# Approximate values from a learned model for materials that may not exist

Y0.5Bi0.5GaO3/Ba0.5Pb0.5SnO3 on GdScO3(001)
functional: an ML model of a dielectric-dependent hybrid + SOC
remark: this method failed a lab check
band offset CBM(Ba0.5Pb0.5SnO3) − CBM(Y0.5Bi0.5GaO3): -1.83 eV

β-In0.5Ga1.5O3/β-Al0.25Ga1.75O3 on β-Al0.25In0.25Ga1.5O3(001)
functional: an ML model of a dielectric-dependent hybrid + SOC
remark: this method failed a lab check
band offset CBM(β-Al0.25Ga1.75O3) − CBM(β-In0.5Ga1.5O3): 0.44 eV

Ba0.5Pb0.5ZrO3/K0.5Na0.5NbO3 on BaSnO3(001)
functional: an ML model of a dielectric-dependent hybrid + SOC
remark: this method failed a lab check
band offset CBM(K0.5Na0.5NbO3) − CBM(Ba0.5Pb0.5ZrO3): -1.88 eV

interface of AgTaxNb1−xO3 (x = 0.75) with LaScO3, coherently strained to (001)-oriented BaSnO3
functional: an ML model of a dielectric-dependent hybrid + SOC
remark: this method failed a lab check
band offset CBM(LaScO3) − CBM(AgTa0.75Nb0.25O3): 2.54 eV

interface of SrHfO3 with NaTaO3, coherently strained to (001)-oriented SrTiO3
functional: an ML model of a dielectric-dependent hybrid + SOC
remark: this method failed a lab check
band offset CBM(NaTaO3) − CBM(SrHfO3): -1.92 eV

KTa0.5Sb0.5O3/SrTiO3 on Sr0.5Pb0.5HfO3(001)
functional: an ML model of a dielectric-dependent hybrid + SOC
remark: this method failed a lab check
band offset CBM(SrTiO3) − CBM(KTa0.5Sb0.5O3): -0.66 eV

La0.5Bi0.5Sc0.25Lu0.75O3/YLuO3 on SrZr0.75Sn0.25O3(001)
functional: an ML model of a dielectric-dependent hybrid + SOC
remark: this method failed a lab check
band offset CBM(YLuO3) − CBM(La0.5Bi0.5Sc0.25Lu0.75O3): 2.10 eV

interface of β-(InxGa1−x)2O3 (x = 0.125) with β-(AlxGa1−x)2O3 (x = 0.625), coherently strained to (010)-oriented β-Ga2O3
functional: an ML model of a dielectric-dependent hybrid + SOC
remark: this method failed a lab check
band offset CBM(β-Al1.25Ga0.75O3) − CBM(β-In0.25Ga1.75O3): 1.52 eV

interface of LaScO3 with La0.5Bi0.5Al0.25Sc0.75O3, coherently strained to (001)-oriented K0.5Na0.5Ta0.75Nb0.25O3
functional: an ML model of a dielectric-dependent hybrid + SOC
remark: this method failed a lab check
band offset CBM(La0.5Bi0.5Al0.25Sc0.75O3) − CBM(LaScO3): -1.65 eV

interface of LaGaxIn1−xO3 (x = 0.25) with KNbO3, coherently strained to (001)-oriented KNb0.5Sb0.5O3
functional: an ML model of a dielectric-dependent hybrid + SOC
remark: this method failed a lab check
band offset CBM(KNbO3) − CBM(LaGa0.25In0.75O3): -2.19 eV

interface of β-Al0.5In0.25Ga1.25O3 with β-(AlxGa1−x)2O3 (x = 0.375), coherently strained to (010)-oriented β-AlIn0.5Ga0.5O3
functional: an ML model of a dielectric-dependent hybrid + SOC
remark: this method failed a lab check
band offset CBM(β-Al0.75Ga1.25O3) − CBM(β-Al0.5In0.25Ga1.25O3): 0.50 eV

PbHf0.25Ti0.75O3/NaNbO3 on SrTiO3(001)
functional: an ML model of a dielectric-dependent hybrid + SOC
remark: this method failed a lab check
band offset CBM(NaNbO3) − CBM(PbHf0.25Ti0.75O3): -0.17 eV

interface of BaxPb1−xZrO3 (x = 0.5) with AgTaO3, coherently strained to (001)-oriented LaGa0.5Sc0.5O3
functional: an ML model of a dielectric-dependent hybrid + SOC
remark: this method failed a lab check
band offset CBM(AgTaO3) − CBM(Ba0.5Pb0.5ZrO3): -0.88 eV

β-AlGaO3/β-Al0.75Ga1.25O3 on β-Al0.75In0.25GaO3(010)
functional: an ML model of a dielectric-dependent hybrid + SOC
remark: this method failed a lab check
band offset CBM(β-Al0.75Ga1.25O3) − CBM(β-AlGaO3): -0.31 eV

SrHfO3/LaScO3 on YHoO3(001)
functional: an ML model of a dielectric-dependent hybrid + SOC
remark: this method failed a lab check
band offset CBM(LaScO3) − CBM(SrHfO3): 0.36 eV

interface of β-AlGaO3 with β-Al1.5In0.25Ga0.25O3, coherently strained to (001)-oriented β-Al0.75Ga1.25O3
functional: an ML model of a dielectric-dependent hybrid + SOC
remark: this method failed a lab check
band offset CBM(β-Al1.5In0.25Ga0.25O3) − CBM(β-AlGaO3): -0.08 eV

La0.5Y0.5ScO3/PbHf0.25Ti0.75O3 on SrTiO3(001)
functional: an ML model of a dielectric-dependent hybrid + SOC
remark: this method failed a lab check
band offset CBM(PbHf0.25Ti0.75O3) − CBM(La0.5Y0.5ScO3): -2.92 eV

CaZrO3/K0.5Ag0.5Ta0.25Sb0.75O3 on NaTa0.25Nb0.75O3(001)
functional: an ML model of a dielectric-dependent hybrid + SOC
remark: this method failed a lab check
band offset CBM(K0.5Ag0.5Ta0.25Sb0.75O3) − CBM(CaZrO3): -3.01 eV

interface of SrHfxTi1−xO3 (x = 0.5) with SrHfxSn1−xO3 (x = 0.5), coherently strained to (001)-oriented BaTiO3
functional: an ML model of a dielectric-dependent hybrid + SOC
remark: this method failed a lab check
band offset CBM(SrHf0.5Sn0.5O3) − CBM(SrHf0.5Ti0.5O3): 1.68 eV

interface of PbTixGe1−xO3 (x = 0.25) with BaxSr1−xTiO3 (x = 0.5), coherently strained to (001)-oriented BaTi0.5Ge0.5O3
functional: an ML model of a dielectric-dependent hybrid + SOC
remark: this method failed a lab check
band offset CBM(Ba0.5Sr0.5TiO3) − CBM(PbTi0.25Ge0.75O3): 0.00 eV

interface of PbHfxTi1−xO3 (x = 0.25) with LaGaxSc1−xO3 (x = 0.25), coherently strained to (001)-oriented Ba0.5Pb0.5HfO3
functional: an ML model of a dielectric-dependent hybrid + SOC
remark: this method failed a lab check
band offset CBM(LaGa0.25Sc0.75O3) − CBM(PbHf0.25Ti0.75O3): 2.78 eV

β-Al0.5Ga1.5O3/β-Al0.75In0.25GaO3 on β-AlGaO3(010)
functional: an ML model of a dielectric-dependent hybrid + SOC
remark: this method failed a lab check
band offset CBM(β-Al0.75In0.25GaO3) − CBM(β-Al0.5Ga1.5O3): -0.02 eV

interface of β-AlInxGa1−xO3 (x = 0.5) with β-Al1.25In0.5Ga0.25O3, coherently strained to (010)-oriented β-In0.25Ga1.75O3
functional: an ML model of a dielectric-dependent hybrid + SOC
remark: this method failed a lab check
band offset CBM(β-Al1.25In0.5Ga0.25O3) − CBM(β-AlIn0.5Ga0.5O3): 0.35 eV

interface of SrZrxGe1−xO3 (x = 0.25) with Ba0.5Sr0.5Sn0.5Ti0.5O3, coherently strained to (001)-oriented BaHf0.25Ti0.75O3
functional: an ML model of a dielectric-dependent hybrid + SOC
remark: this method failed a lab check
band offset CBM(Ba0.5Sr0.5Sn0.5Ti0.5O3) − CBM(SrZr0.25Ge0.75O3): 0.51 eV

interface of β-(AlxGa1−x)2O3 (x = 0.625) with β-Al0.5In0.25Ga1.25O3, coherently strained to (010)-oriented β-Al0.25Ga1.75O3
functional: an ML model of a dielectric-dependent hybrid + SOC
remark: this method failed a lab check
band offset CBM(β-Al0.5In0.25Ga1.25O3) − CBM(β-Al1.25Ga0.75O3): -1.10 eV

SrGeO3/Sr0.5Ca0.5ZrO3 on CaZrO3(001)
functional: an ML model of a dielectric-dependent hybrid + SOC
remark: this method failed a lab check
band offset CBM(Sr0.5Ca0.5ZrO3) − CBM(SrGeO3): 3.25 eV

interface of BaHfxTi1−xO3 (x = 0.5) with LaAlxSc1−xO3 (x = 0.5), coherently strained to (001)-oriented K0.5Na0.5TaO3
functional: an ML model of a dielectric-dependent hybrid + SOC
remark: this method failed a lab check
band offset CBM(LaAl0.5Sc0.5O3) − CBM(BaHf0.5Ti0.5O3): 2.14 eV

interface of La0.5Y0.5Al0.5In0.5O3 with KTaO3, coherently strained to (001)-oriented NdGaO3
functional: an ML model of a dielectric-dependent hybrid + SOC
remark: this method failed a lab check
band offset CBM(KTaO3) − CBM(La0.5Y0.5Al0.5In0.5O3): -2.66 eV

interface of β-Al0.5In0.25Ga1.25O3 with β-(AlxGa1−x)2O3 (x = 0.25), coherently strained to (010)-oriented β-Al0.25Ga1.75O3
functional: an ML model of a dielectric-dependent hybrid + SOC
remark: this method failed a lab check
band offset CBM(β-Al0.5Ga1.5O3) − CBM(β-Al0.5In0.25Ga1.25O3): 0.28 eV

interface of KNbO3 with Sr0.5Ca0.5Zr0.25Sn0.75O3, coherently strained to (001)-oriented Ba0.5Pb0.5TiO3
functional: an ML model of a dielectric-dependent hybrid + SOC
remark: this method failed a lab check
band offset CBM(Sr0.5Ca0.5Zr0.25Sn0.75O3) − CBM(KNbO3): 2.10 eV

interface of β-(InxGa1−x)2O3 (x = 0.125) with β-Al0.25In0.5Ga1.25O3, coherently strained to (010)-oriented β-AlGaO3
functional: an ML model of a dielectric-dependent hybrid + SOC
remark: this method failed a lab check
band offset CBM(β-Al0.25In0.5Ga1.25O3) − CBM(β-In0.25Ga1.75O3): -0.10 eV

interface of β-Al0.5In0.25Ga1.25O3 with β-AlGaO3, coherently strained to (010)-oriented β-Al0.75Ga1.25O3
functional: an ML model of a dielectric-dependent hybrid + SOC
remark: this method failed a lab check
band offset CBM(β-AlGaO3) − CBM(β-Al0.5In0.25Ga1.25O3): 0.95 eV